CoCu3O4 [Cmmm] by ML-HSE06 => high-frequency dielectric constant ε_∞ 5.6
Pd2CoIn [I4/mmm] by ML-r2SCAN => G 54 GPa
Ti2HfSe3 [P21/m] by ML-HSE06 => estimated bandgap 0.0 eV
Ba3AgSeO6Cl [P21/m] by ML-HSE06 => estimated bandgap 3.0 eV